| formula | space group | system | theory | remark | result |
|---|---|---|---|---|---|
| orthorhombic Ba2ZnBi2 (010)/spinel MgSc2S4 (100) heterointerface | - | - | ML-r2SCAN+rVV10 with HSE06 band edges | - | VBO (Ba2ZnBi2 relative to MgSc2S4) 2.58 eV |
| tetragonal Ag3 Mn2 Se7 Tl1 | I4/mmm | - | ML-r²SCAN | - | bulk modulus B 56 GPa |
| amorphous Co79Ta21 | - | - | ML-r²SCAN | a learned potential made the glass; the modulus is about 15% above a fully relaxed glass's | tensile modulus 170 GPa |
| NbCrN/ZnO (000-1) | - | - | ML-r2SCAN with HSE06 band edges | this method failed a lab check | φBn 0.06 eV |
| GaCoZn | P-4m2 | - | ML-r²SCAN | - | predicted band gap 0.00 eV |
| Ti3Pt5 on β-Ga2O3(001) | - | - | ML-r²SCAN | - | interfacial energy 0.04 J m⁻² |
| AgCuCdSiSe4 | I-4 | P on Si's site, in the growth that favours it most | ML-r2SCAN with HSE06 band edges | further charges may be stable | formation energy with the Fermi level at midgap 1.14 eV |
| Y3Mo electrode on a-HfO2 | - | - | ML-r²SCAN | a learned potential made the glass | ideal work of separation with unrelaxed surfaces 3.56 J m⁻² |
| triclinic B17 H18 O3 | P-1 | - | ML-r2SCAN+rVV10 | - | enthalpy of formation -0.34 eV per atom |
| fcc copper | - | dilute Ge impurity | ML-r²SCAN | - | enthalpy of solution from the pure element 0.05 eV |
| Al5O6(TaO4) | Pmn21 | neutral O vacancy, O-rich | ML-r²SCAN | - | formation enthalpy 6.24 eV |
| triclinic Ir5 Si4 | P-1 | - | ML-r²SCAN | - | plasma frequency ωp 3.12 eV |
| VCoSi/In2AsP (001) | - | - | ML-r²SCAN | - | interfacial energy 1.44 J m⁻² |
| orthorhombic Bi2 H1 Li1 O3 | Immm | - | ML-r²SCAN | - | ε_inf 6.73 |
| trigonal Co2AlSi2 (11-20)/hexagonal BaAgSb (10-12) interface | - | - | ML-r2SCAN+rVV10 with HSE06 band edges | this method failed a lab check | φBn 0.35 eV |
| NiNb3S6 | R-3 | (0001) surface | an ML model of the study of adsorption in HSE06 (starting from r2SCAN's structures) | - | H adsorption energy (HSE06) 0.06 eV |